We used a machine-learned model to estimate what the named method would give for every value below; these are not calculations or measurements. Some random noise has been added.

Applied to an interstitial Au atom at the interface between Pd (fcc) and Si (110) (remark: an idealized interface), ML-r²SCAN gives the best-site segregation energy as about -3.4 eV.
For reference, the ML-r²SCAN solute segregation energy (energy with the dopant at its preferred interface site less that with it in the semiconductor) for the Ge-on-Si substitution at the Si (001) face beneath a layer of Tl (hcp) (remark: an idealized interface) is -0.4 eV.
For Cr at an interstitial site at the TiPt₃/Si (111) interface (remark: an idealized interface), ML-r²SCAN gives the interfacial segregation energy (energy at the preferred interface site, taking the semiconductor interior as zero) as about -1.4 eV.
The energy of segregation (dopant at the optimal interface site minus dopant in the semiconductor) obtained with ML-r²SCAN for the Mo interstitial at the interface of ScGe on Si (110) (remark: an idealized interface) is -2.1 eV.
For a system consisting of the Nb interstitial where Eu meets Si (001) (remark: an idealized interface), the ML-r²SCAN best-site segregation energy (interface minus semiconductor interior) is -4.1 eV.
The table lists the ML-r²SCAN segregation energy per dopant atom for an extra vanadium atom between lattice sites at the TiIr₃/Si (001) interface (remark: an idealized interface) as about -2.16 eV.
In the ML-r²SCAN description of AlLaO₃ on Ge (001) with one Nb atom in an interstitial position at the interface (remark: an idealized interface; a learned potential made the glass), the segregation energy (best interface site versus semiconductor bulk, negative values favour pile-up) is -2.3 eV.
Using ML-r²SCAN, we find that the solute segregation energy (energy with the dopant at its preferred interface site less that with it in the semiconductor) for the vanadium interstitial located at the Ge (001)/HfRh (relaxed from COD 1522742) boundary (remark: an idealized interface) is -1.9 eV.
For an extra Cu atom between lattice sites at the interface of Si (001) with an overlayer of Nb₂O₅ (remark: an idealized interface; a learned potential made the glass), ML-r²SCAN gives the bulk-to-interface transfer energy (dopant energy at the best interface site minus that in the semiconductor) as -1.2 eV.
Result for one Ag atom in an interstitial position at the junction of Pt and Ge (110) (remark: an idealized interface), ML-r²SCAN level, interface segregation energy (lowest-energy interface site minus semiconductor bulk site): -2.0 eV.
For the Mo₃Ge/Si (110) interface with a single Li interstitial (remark: an idealized interface), the segregation energy (energy change on moving the dopant from inside the semiconductor to its most stable interface site) at the ML-r²SCAN level of theory is -0.5 eV.
The segregation energy per dopant atom that ML-r²SCAN assigns to an interface between Ti (hcp) and Si (001) containing the Be_Si substitutional defect (remark: an idealized interface) is -2.29 eV.
For a single Au interstitial at the interface of Si (111) with an overlayer of Pd (remark: an idealized interface), the segregation energy (energy change on moving the dopant from inside the semiconductor to its most stable interface site) expected from ML-r²SCAN is -2.4 eV.
The ML-r²SCAN value of the segregation energy per dopant atom for an interstitial Co atom where Sc₂O₃ meets Si₃Ge (001) (remark: an idealized interface; a learned potential made the glass) is -0.4 eV.
ML-r²SCAN | As substituting for Si at the junction of K (bcc) and Si (001) (remark: an idealized interface) | segregation energy | -1.2 eV
Note that the ML-r²SCAN segregation energy per atom (most stable interface position minus a position inside the semiconductor) for the Ti₂N (relaxed from COD 1100031)/Si (001) interface with a single B interstitial (remark: an idealized interface) is -3.5 eV.
